Formula, Symmetry, Method, Poisson ratio
Mn3Cu5, Cmmm, ML-r²SCAN, 0.317
YCu2, P6/mmm, ML-r²SCAN, 0.382
OsIn4Ir, F-43m, ML-r²SCAN, 0.333
EuCu2GeAs, I4mm, ML-r²SCAN, 0.268
Ra3Sr9Te32Pb12, P-1, ML-r2SCAN+U, 0.283
ZrAl3Sn3, R-3, ML-r²SCAN, 0.354
Ca4ZnSe5, R3m, ML-r2SCAN+rVV10, 0.393
Pd9AgSn2, P4/mmm, ML-r²SCAN, 0.388
Ca2RhSi2, C2/m, ML-r²SCAN, 0.229
Co3Ni2, R-3m, ML-r²SCAN, 0.296
Co3Al3Si, R-3m, ML-r²SCAN, 0.250
LaNiCo2, Cmcm, ML-r²SCAN, 0.337
YHfGe4, Amm2, ML-r²SCAN, 0.216
Dy2Mn12N7, Pm, ML-r²SCAN, 0.194
Zr5Sb, Cmmm, ML-r²SCAN, 0.356
BaMgAsF, P4/nmm, ML-r²SCAN, 0.253
Ga4Mo3Sb, P4/mmm, ML-r²SCAN, 0.325
LaFrAs2O7, P2_1/c, ML-r²SCAN, 0.280
PtCuGa2, P4/mmm, ML-r²SCAN, 0.417
Mn3Rh5, Amm2, ML-r²SCAN, 0.291
MgNb10Ga3Rh20, P4/mmm, ML-r²SCAN, 0.347
ScTiPd2Sn4, Amm2, ML-r²SCAN, 0.355
Y2ScZr, Amm2, ML-r²SCAN, 0.261
Ca2HgGa, Pmc2_1, ML-r²SCAN, 0.273